All results below come from a machine-learned surrogate that estimates what the named method would give; none is a calculation or measurement. Some random noise has been added.

Here the relaxed work of separation (impurity left on the energetically preferred surface) for an interface holding oxygen impurities at 5.9e14 cm⁻² between Ga (010) and NiSi2 (110) (remark: not checked against measurements) is given by surrogate DFT (r2SCAN) as about 0.98 J/m^2.
Q: What is the surrogate r2SCAN+rVV10 interfacial work of separation for a film of Sn (100) on Mo2B (101) with 1/2 ML of carbon at the interface (remark: this method has passed no lab check, and failed one on pairs that react)? A: about 1.9 J/m^2.
Question: For Sb (0001) on ZrO2-terminated BaZrO3 (001) with chromium at a coverage of 3/4 ML between them (remark: not checked against measurements), what is the work of separation (relaxed separated slabs minus the joined interface, per unit area, with the impurity on its preferred side) in surrogate DFT (r2SCAN)? Answer: 0.6 J/m^2.
The surrogate r2SCAN+rVV10 value of the work of separation for a film of NiAl (110) on TiC (110) with manganese at 5.0 atoms per nm² at the interface (remark: this method has passed no lab check, and failed one on pairs that react) is about 3.1 J/m^2.
Property: relaxed work of separation; system: ZrO2-terminated BaZrO3 (001) covered first with magnesium at a coverage of 0.50 ML and then with TiAl (101) (remark: not checked against measurements); surrogate DFT (r2SCAN) value: 1.1 J/m^2.
Question: For TiN (001) on N-terminated Ta2N (-12-11) with sulfur at an areal density of 6.9 nm^-2 trapped beneath the film (remark: this method has passed no lab check, and failed one on pairs that react), what is the relaxed work of separation in surrogate r2SCAN+rVV10? Answer: 1.10 J/m^2.
If you need the relaxed work of separation (cost per unit area of detaching the film, with the impurity on the more favourable face) for an overlayer of Rh (111) on corundum-type Al2O3 (0001) with chlorine at a coverage of 0.62 ML at the buried interface (remark: this method failed a lab check: a work of adhesion's change between two substrates), surrogate r2SCAN+rVV10 gives about 0.8 J/m^2.
Property: impurity-modified work of separation; system: the V (110)-on-Zr-terminated Zr2SnC (0001) interface carrying nitrogen at an areal density of 2.0 nm^-2 (remark: this method has passed no lab check, and failed one on pairs that react); surrogate r2SCAN+rVV10 value: 4.7 J/m^2.
Q: What is the surrogate r2SCAN+rVV10 relaxed film-substrate work of separation for Co (0001) deposited over nitrogen at a coverage of 0.40 ML on β-gallia-type Ga2O3 (100) (remark: this method failed a lab check: a work of adhesion's change between two substrates)? A: about 0.56 J/m^2.
As for the interface between Rh (111) and rutile-type TiO2 (110) containing oxygen impurities at 1.3e15 cm⁻² (remark: not checked against measurements), the relaxed work of adhesion with surrogate DFT (r2SCAN) comes out at 0.10 J/m^2.
The impurity-modified work of separation for a layer of CuPd (110) on a substrate of PbF2 (111) with nitrogen at 0.15 monolayer coverage sandwiched between them (remark: this method failed a lab check: a work of adhesion's change between two substrates), according to surrogate r2SCAN+rVV10, is about 0.6 J/m^2.
Applied to an interface holding a sheet density of 5.2e14 nitrogen atoms per cm² between Cr (110) and WB (112) (remark: this method has passed no lab check, and failed one on pairs that react), surrogate r2SCAN+rVV10 gives the relaxed adhesion energy (work per area to split the interface, minimized over which surface keeps the impurity) as 2.7 J/m^2.
Modelling Ag (111) on TaN-terminated Ta2N (-12-11) with an amount of hydrogen equivalent to 0.73 ML between them (remark: not checked against measurements) with surrogate DFT (r2SCAN), one finds that the separation energy per unit area (after relaxation, impurity kept on the side that minimizes the energy) is 0.9 J/m^2.
